Predictions of a model fitted to DFT

fcc palladium, Zr in dilute solid solution
functional: ML-r²SCAN
E_sol relative to the pure solute element: -3.67 eV

Al2CrRh (Fm-3m)
functional: ML-r²SCAN
ΔH_f: -0.68 eV/atom

amorphous Zr56Ti38Bi6 oxynitride with 50% N
functional: ML-r2SCAN+rVV10
remark: a learned potential made the glass
formation energy per atom: -2.46 eV/atom

Al4O7Sn (Pmn2_1), aluminum-on-tin antisite defect (Al_Sn)
functional: ML-r2SCAN with HSE06 band edges
remark: further charges may be stable
(0/+1) level relative to the valence band maximum: 3.18 eV